Approximate values: calculated results with some random noise added.

We report the approximate r²SCAN+rVV10 with HSE06 band edges conduction band offset of the top layer with respect to the bottom layer for HfNI on SnS as about -0.7 eV.
Approximate r²SCAN+rVV10 with HSE06 band edges puts the conduction band offset of the top layer with respect to the bottom layer for the 2D heterostructure tungsten disulfide/bismuth tellurochloride at 1.33 eV.
The conduction band offset of the top layer with respect to the bottom layer that approximate r²SCAN+rVV10 with HSE06 band edges assigns to the 2D heterostructure molybdenum ditelluride/ZnPS3 is -0.30 eV.
We report the approximate r²SCAN+rVV10 with HSE06 band edges conduction band offset of the top layer with respect to the bottom layer for the 2D heterostructure zirconium disulfide/platinum diselenide as about -0.4 eV.
This section concerns ZrS3 on WSe2, whose conduction band offset of the top layer with respect to the bottom layer in approximate r²SCAN+rVV10 with HSE06 band edges is -1.09 eV.
According to approximate r²SCAN+rVV10 with HSE06 band edges, the conduction band offset of the top layer with respect to the bottom layer for the 2D heterostructure phosphorene/In2Se3-tet equals 0.3 eV.
